# Machine-learning estimates for real and hypothetical materials

When Sc6MgSb2 in #189 is calculated with ML-r2SCAN meta-GGA, the E_form is -0.6 eV/atom.
We ran ML-r2SCAN+rVV10 on CsK5Ag2Bi2P in #1 and found that its average LTC at 300 K excluding isotope scattering, from r2SCAN Boltzmann transport calculations is 0.4 W m-1 K-1.
We ran ML-r2SCAN meta-GGA on Sr4Mg(CN2)4F2 in #14 and found that its optical dielectric constant is 3.2.
We ran ML-r2SCAN meta-GGA on the (010) surface of HfZr3Sn4O12 in Pc and found that its valence band maximum below the vacuum level is 5.4 eV.
We ran ML-r2SCAN meta-GGA on TlLu(CO3)2 in C2/c (remark: without LO-TO splitting) and found that its highest phonon wavenumber at q = 0 (without LO–TO splitting) is 1516 cm-1.
We ran an ML model of the study of adsorption in HSE06 (starting from r2SCAN's structures) on the (10-14) surface of HfVCo2 in R-3m and found that its Ead of H using HSE06 is -1.1 eV.
We ran ML-r2SCAN+rVV10 with HSE06 band edges on monolayer HfSe2 on 1T-TaS2 (remark: this method failed a lab check) and found that its Schottky barrier height for electrons is 0.5 eV.
We ran ML-DD-RSH-CAM on an O monovacancy in Li2TaSbO6 in #146 (remark: further charges may be stable) and found that its (+/0) level relative to the valence band maximum is 4.1 eV.
When Al0.0625Ga0.9375As0.1875Sb0.8125/In0.1875Al0.3125Ga0.5Sb (substrate: InP(001)) is calculated with ML-HSE06 + spin-orbit coupling (remark: this method failed a lab check), the conduction band lineup (second layer measured from the first layer) is 0.1 eV.
When Zr2Ti4Al6Au3 in P4/mbm is calculated with ML-r2SCAN meta-GGA, the electron-phonon resistivity at 300 K is 79 μΩ cm.
When two-layer WAg2S4 is calculated with ML-r2SCAN+rVV10 (remark: this method failed a lab check), the separation energy per unit area is 0.24 J/m^2.
We ran ML-r2SCAN+rVV10 on ML GaSe contacted by HfSiS and found that its Wad (unrelaxed) is 0.3 J/m^2.
We ran ML-r2SCAN+U on Mg6ZnVS8 in #123 and found that its conduction-band effective mass is 0.4 mₑ.
We ran ML-r2SCAN meta-GGA on the crystalline TiZrC2–a-ZrO2 interface, interfacial oxygen 4.5 nm⁻² (remark: a learned potential made the glass) and found that its W_sep (unrelaxed) is 4.2 J/m^2.
When the GaLa–a-ZrO2 interface is calculated with ML-r2SCAN meta-GGA (remark: a learned potential made the glass), the W_sep (unrelaxed) is 3.2 J/m^2.
We ran ML-r2SCAN with HSE06's shift on a-Zr31.3Ti2O66.7 (remark: a learned potential made the glass; this method failed a lab check) and found that its estimated Tauc gap is 4.7 eV.
We ran ML-r2SCAN meta-GGA on LaAl3O6 in #47 and found that its optical dielectric constant is 3.6.
We ran ML-r2SCAN+rVV10 with HSE06 band edges on Fm-3m Li2S(111) on Fm-3m CrN(100) and found that its valence band lineup (film measured from the substrate) is -1.4 eV.
We ran ML-HSE06 + spin-orbit coupling on InxGa1−xP (x = 0.9375)/Si1−xGex (x = 0.46875) (substrate: Ge(110)) (remark: this method failed a lab check) and found that its conduction band lineup (second layer measured from the first layer) is -0.1 eV.
When CoVB2 in I213 is calculated with ML-r2SCAN meta-GGA, the bulk elastic modulus is 285 GPa.
When ML ZrS2 contacted by Sn(101) is calculated with ML-r2SCAN+rVV10 with HSE06 band edges (remark: this method failed a lab check), the Schottky barrier height for electrons is 0.3 eV.
When a Se monovacancy in Ba2As2Se5 in #4 (in the growth regime where the defect forms most readily) is calculated with ML-r2SCAN+rVV10 with HSE06 band edges (remark: further charges may be stable), the midgap formation energy is 1.0 eV.
When BaSrYSbO6 in #216 is calculated with ML-r2SCAN meta-GGA (remark: without LO-TO splitting), the highest phonon wavenumber at q = 0 (without LO–TO splitting) is 788 cm-1.
We ran ML-r2SCAN meta-GGA on Zr3GdP4 in #65 and found that its estimated electronic band gap is 0.0 eV.